Estimated by a model fitted to DFT

Task: estimate the estimated r²SCAN+rVV10 result for Pm-3m NdHg(110) on Cmc21 K2Se3(100) (remark: this method failed a lab check: work of separation).
Answer: work of separation 1.63 J/m²

Task: estimate the estimated r²SCAN+rVV10 result for Fd-3m LaRu2(111) on P63mc GaN(10-10) (remark: this method failed a lab check: work of separation).
Answer: work of separation 2.26 J/m²

Q: What does estimated r²SCAN+rVV10 give for Im-3m Mo(110) on Pnma IrSi(101)?
A: The work of separation is 4.48 J/m².

Task: estimate the estimated r²SCAN+rVV10 result for trigonal CaMg₂As₂(0001) with a CsCl-type ThTe(110) overlayer (remark: this method failed a lab check: work of separation).
Answer: work of separation 1.01 J/m²

Q: What does estimated r²SCAN+rVV10 give for pyrochlore Bi₂Ru₂O₇(111) with a hexagonal Pd₂Si(10-10) overlayer?
A: The work of separation is 2.33 J/m².

Task: estimate the estimated r²SCAN+rVV10 result for cubic SrHg(100) with a tetragonal Pt₃Ge(101) overlayer.
Answer: work of separation 2.65 J/m²

Task: estimate the estimated r²SCAN+rVV10 result for cubic TmAu(110) with a fcc Au(110) overlayer.
Answer: work of separation 3.02 J/m²

Task: estimate the estimated r²SCAN+rVV10 result for orthorhombic CaCl₂(100) with a cubic SnF₃(100) overlayer.
Answer: work of separation 0.43 J/m²

Task: estimate the estimated r²SCAN+rVV10 result for face-centered cubic Ag(111) with a cubic Fe(100) overlayer.
Answer: work of separation 2.36 J/m²

Q: What does estimated r²SCAN+rVV10 give for orthorhombic NbB(010) with a monoclinic Nb₆C₅(021) overlayer?
A: The work of separation is 3.88 J/m².

Task: estimate the estimated r²SCAN+rVV10 result for P6/mmm HfB2(11-20) on C2/m TaAs2(20-1).
Answer: work of separation 2.58 J/m²

Task: estimate the estimated r²SCAN+rVV10 result for trigonal NiTe₂(0001) with a tetragonal NbAs(101) overlayer.
Answer: work of separation 1.36 J/m²

Task: estimate the estimated r²SCAN+rVV10 result for cubic LaMg(100) with a cubic TaN(100) overlayer.
Answer: work of separation 1.9 J/m²

Q: What does estimated r²SCAN+rVV10 give for monoclinic Nb₂Se₃(10-1) with a WC-type MoP(10-10) overlayer?
A: The work of separation is 0.59 J/m².

Task: estimate the estimated r²SCAN+rVV10 result for Fddd TiSi2(010) on P4/nmm AgLaOS(001) (remark: this method failed a lab check: work of separation).
Answer: work of separation 1.75 J/m²

Task: estimate the estimated r²SCAN+rVV10 result for cementite-type Cr₃C(010) with a D03 LaMg₃(110) overlayer.
Answer: work of separation 3.13 J/m²

Q: What does estimated r²SCAN+rVV10 give for rhombohedral RbLuS₂(0001) with a rhombohedral Bi(01-12) overlayer (remark: this method failed a lab check: work of separation)?
A: The work of separation is 0.24 J/m².

Q: What does estimated r²SCAN+rVV10 give for zircon-type CaCrO₄(110) with a tetragonal RbAlF₄(100) overlayer?
A: The work of separation is 0.55 J/m².

Task: estimate the estimated r²SCAN+rVV10 result for Pnma ZrPtGe(100) on I4/mmm HfH2(112).
Answer: work of separation 2.79 J/m²

Task: estimate the estimated r²SCAN+rVV10 result for loellingite FeAs₂(010) with an orthorhombic RuAs₂(010) overlayer.
Answer: work of separation 3.39 J/m²

Task: estimate the estimated r²SCAN+rVV10 result for tetragonal YSi₂(101) with an α-W(111) overlayer.
Answer: work of separation 4.38 J/m²

Q: What does estimated r²SCAN+rVV10 give for Pm-3m TiRu(110) on P6/mmm VB2(10-12)?
A: The work of separation is 4.48 J/m².

Task: estimate the estimated r²SCAN+rVV10 result for a film of Ir(001) on Sn-terminated CaSnO₃(010) (orthorhombic perovskite structure) (remark: this method failed a lab check: a work of adhesion's change between two substrates).
Answer: work of separation 2.59 J/m²

Q: What does estimated r²SCAN+rVV10 give for cubic SrZrO₃(100) with a L12 VIr₃(100) overlayer (remark: this method failed a lab check: work of separation)?
A: The work of separation is 2.2 J/m².